| Compound | Space group | Method | K_0 [GPa] |
|---|---|---|---|
| K2LiAgSn2S6 | #1 | ML-r2SCAN+rVV10 | 25.6 |
| Be3UN4 | #139 | ML-r2SCAN | 210 |
| Mg7Hg6ReZr14 | #146 | ML-r2SCAN+rVV10 | 92 |
| Al5In5Te6As6 | #25 | ML-r2SCAN | 43.0 |